Estimated by a model fitted to DFT

1. cubic CdS(110)/cubic Ca3SnO(110): estimated r2SCAN+rVV10 interfacial work of separation 1.28 J m⁻²
2. rhombohedral MoB2(10-11)/InSe(0001) (P-6m2): estimated r2SCAN+rVV10 (remark: this method failed a lab check: work of separation) interfacial work of separation 1.23 J m⁻²
3. rhombohedral LiCoO2(10-14)/L-Mg2NF(100): estimated r2SCAN+rVV10 interfacial work of separation 1.14 J m⁻²
4. Zn(0001) coating on BN(0001) (layered boron nitride type): estimated r2SCAN+rVV10 (remark: this method failed its lab check) interfacial work of separation 0.3 J m⁻²
5. M'-GdTaO4(001)/tetragonal BiOF(001): estimated r2SCAN+rVV10 interfacial work of separation 1.26 J m⁻²
6. Fd-3m Pd13Te3(100) on Fm-3m LaBi(100): estimated r2SCAN+rVV10 interfacial work of separation 2.25 J m⁻²
7. orthorhombic Ir2Si(100)/orthorhombic Ru2Si(001): estimated r2SCAN+rVV10 interfacial work of separation 4.49 J m⁻²
8. bcc V(111)/TiSi2(010) (Cmcm): estimated r2SCAN+rVV10 interfacial work of separation 5.06 J m⁻²
9. cubic Ir(100)/C15 YRh2(110): estimated r2SCAN+rVV10 interfacial work of separation 4.49 J m⁻²
10. 413 MAX phase AlTi4N3(0001)/tetragonal Hf2Ge(112): estimated r2SCAN+rVV10 interfacial work of separation 3.89 J m⁻²
11. tetragonal TiAl(001)/tetragonal K2PtCl4(111): estimated r2SCAN+rVV10 (remark: this method failed a lab check: work of separation) interfacial work of separation 2.65 J m⁻²
12. hexagonal MoN(10-11)/hexagonal VB2(10-11): estimated r2SCAN+rVV10 interfacial work of separation 2.92 J m⁻²